Surrogate-model predictions

formula, space group, system, method, remark, result
4H-SiC, P6_3mc, "Va_{C}-mediated I_{C} diffusion, 1- charge state", estimated r²SCAN, -, migration barrier 4.22 eV
diamond cubic Si, Fd-3m, interstitial F next to interstitial Li, estimated HSE, shallow levels aren't counted, (+2/0) charge transition level above the VBM 0.29 eV
wurtzite BeO, P6_3mc, Zn–Ti complex (Zn_{Be}–Ti_{Be}), estimated HSE, -, complex binding energy for E_F at the CBM (> 0 is attractive) -0.4 eV
HfO2, Pca21, interstitial C next to interstitial H, ML-predicted HSE, -, complex binding energy for (C_{i}-H_{i})^+3 from C_{i}^+2 + H_{i}^+1 (> 0 is attractive) 0.27 eV
wurtzite AlN, P6_3mc, "Va_{N}-mediated Te_{N} diffusion, 2+ charge state", ML-r²SCAN, -, migration barrier 4.81 eV
monoclinic ZrO2, P21/c, As on O's site next to W on Zr's site, ML-predicted HSE, shallow levels aren't counted, (+3/+1) charge transition level above the VBM 1.87 eV
wurtzite GaN, P6_3mc, P–O complex (P_{Ga}–O_{N}), estimated HSE, shallow levels aren't counted, (+3/+1) charge transition level above the VBM 1.81 eV
theta-Al2O3, -, Na–Si complex (Na_{i}–Si_{Al}), ML-HSE, shallow levels aren't counted, (+2/0) charge transition level above the VBM 5.27 eV
beta-Ga2O3, C2/m, F on O's site next to interstitial Cl, surrogate HSE, shallow levels aren't counted, (+1/0) charge transition level above the VBM 2.66 eV
diamond-cubic Ge, -, Se–Ag complex (Se_{Ge}–Ag_{Ge}), estimated HSE, -, complex binding energy for (Ag_{Ge}-Se_{Ge})^+1 from Ag_{Ge}^-1 + Se_{Ge}^+2 (> 0 is attractive) 1.47 eV
cubic Sc2O3, Ia-3, P–B complex (P_{O}–B_{Sc}), ML-predicted HSE, -, complex binding energy for (B_{Sc}-P_{O})^+5 from B_{Sc}^0 + P_{O}^+5 (> 0 is attractive) 3.38 eV
α-SnO, -, vacancy–Cl complex (Va_{O}–Cl_{O}), surrogate HSE, shallow levels aren't counted, (+3/+1) charge transition level above the VBM 0.09 eV